According to ML-DFT (r2SCAN), a (01-15)-oriented Th3N4 surface (R-3m, rhombohedral) (from the bulk band edges) has a valence band maximum below the vacuum level of 3.41 eV.
According to ML-r2SCAN+rVV10 with HSE06 band edges, cubic LiCl(100) on a monoclinic In2Ge2O7(111) substrate, coincidence cell 2 has a valence band offset E_v(LiCl) − E_v(In2Ge2O7) of 0.40 eV.
At the ML-DFT (r2SCAN) level, the Ir_Pt + Pt_Ir antisite pair in Ca2PtIr3Ge4 (P-4m2, tetragonal) (charge: 0) shows a formation energy of a close antisite pair of -0.13 eV.
According to ML-r2SCAN+rVV10, a dilute Rh solute in P (Cmce) has a ΔH_sol (elemental solute reference) of 0.17 eV.
At the ML-DFT (r2SCAN) level, Sn2Sb (R-3m) shows an intrinsic resistivity at 300 K of 42.9 μΩ-cm.
At the ML-r2SCAN+rVV10 level, a two-layer Li2MoS4 slab (remark: this method failed a lab check) shows an interfacial work of separation of 0.193 J/m^2.
At the ML-r2SCAN+rVV10 level, the Ba_Be + Be_Ba antisite pair in Ba2Be2P3 (C2/m, monoclinic) (charge: 0) shows a formation energy of a close antisite pair of 3.70 eV.
According to ML-r2SCAN+rVV10, monolayer BiOI on a Ta(111) electrode has an unrelaxed work of separation W_sep of 0.97 J/m^2.